Surrogate-model predictions for materials that may not exist.

Within ML-r2SCAN+rVV10, a film of Pb(111) on ZrO2-terminated BaZrO3(001) (cubic perovskite type) (remark: this method failed a lab check) is found to have an ideal work of separation of 0.54 J/m2. W2Al5Ge5 (No. 63) was studied in ML-DFT-PBEsol, where its heat of formation equals -0.06 eV atom⁻¹. Within ML-r2SCAN+rVV10, a neutral V_{S} center in Cu2BeSiS4 (No. 121) (at the S-rich extreme) is found to have a formation energy of 3.01 eV. Within ML-DFT-HSE06, a Tb_{Ba} center in Ba5SiBi2 (No. 62) (remark: further charges may be stable; 4f levels left out) is found to have an ε(+/0) − E_v of 0.71 eV. Within ML-r2SCAN+rVV10, single-layer HfS2 supported on Bi(01-12) is found to have a work of separation without relaxation of 0.34 J/m2. a V3AsSe3(10-10) slab (No. 176) was studied in ML-DFT-r2SCAN, where its work function φ equals 5.32 eV. a KTa0.25Nb0.75O3/Ba0.5Pb0.5SnO3 heterostructure, coherently strained to (001)-oriented Ba0.5Ca0.5ZrO3 was studied in an ML model of a dielectric-dependent hybrid with spin–orbit coupling (remark: this method failed a lab check), where its conduction band offset E_c(Ba0.5Pb0.5SnO3) − E_c(KTa0.25Nb0.75O3) equals -0.05 eV. Within ML-r2SCAN, quasi-harmonic to first order, SrCaCd2O4 (Cmmm) is found to have a r2SCAN-calculated average linear thermal expansivity at T = 300 K of 12.9 ppm/°C. a CoIr7(111) slab (No. 225) was studied in ML-DFT-r2SCAN, where its adsorption energy of H2O calculated with the r²SCAN functional equals -0.67 eV. Within ML-r2SCAN+rVV10, Sr2SnSe3 (No. 15) is found to have a predicted energy gap of 1.95 eV. A C_{Bi} center in Ba2ErBiO6 (No. 12) was studied in an ML model of the study of a defect (r2SCAN, against HSE06's band edges) (remark: further charges may be stable), where its energy of formation of the defect with the Fermi energy at the gap centre, in the growth limit that favours it equals 2.83 eV. AcNbS4 (P21/c) was studied in ML-DFT-HSE06, where its predicted energy gap equals 2.00 eV.